Surrogate-model predictions

Q: What does ML-r2SCAN+rVV10 give for SrRuO3 (010) [Pnma] deposited on TaIr3 (100) [Pm-3m]?
A: The work of separation is 4.85 J/m².

Q: What does ML-r2SCAN+rVV10 give for ScPt3 (100) [Pm-3m] deposited on YSi2 (001) [I4_1/amd]?
A: The work of separation is 5.29 J/m².

Task: estimate the ML-r2SCAN+rVV10 result for Pm-3m ZrIr3(100) on Pm-3m SrTl(110).
Answer: work of separation 3.09 J/m²

Q: What does ML-r2SCAN+rVV10 give for BaO-terminated BaZrO3 (001) with a Pd (111) overlayer (remark: this method failed a lab check: a work of adhesion's change between two substrates)?
A: The work of separation is 1.03 J/m².